ML-r²SCAN gives K3B6O10Cl (KBOC) in R3m, no. 160 an estimated Eg^dir (with SOC) of 6.03 eV. ML-r²SCAN predicts that NbMn4P2 in P42/mnm has an absorptive part ε2 of the complex permittivity for 633 nm light of 25.2. ML-r2SCAN+rVV10 predicts that rhombohedral NiS(02-21) on hexagonal MoS2(0001) has a smallest cross-interface atomic separation of 2.55 Å. ML-r2SCAN+rVV10 predicts that Ba2SrS3 in Pnma, no. 62 (at T = 300 K) has a lattice thermal conductivity of 3.9 W m⁻¹ K⁻¹. ML-r²SCAN gives Ba2MgS3 in P-3m1, no. 164 a largest phonon band gap of 1 cm-1. ML-r2SCAN+rVV10 predicts that Ba2Cu2PaSe5 in C2/m has a ΔE to next CB (same spin) of 0.12 eV. ML-r²SCAN gives TmPdTe in Pnma, no. 62 an interband imaginary permittivity ε″ at 1.5 eV of 10.1. ML-r²SCAN predicts that InYSe3 in Cmcm, no. 63 has an energy of the next conduction band above the lowest one of 0.61 eV.